Estimates for ideal, clean interfaces

| Compound | Theory | Remark | Work of separation W_sep [J/m2] |
|---|---|---|---|
| CoSi₂(111)/AgScO₂(112̄0) | ML-r2SCAN+rVV10 | this method failed a lab check: work of separation | 1.7 |
| tetragonal YSi₂(101)/Sc₂C(011̄1) | ML-r2SCAN+rVV10 | - | 2.6 |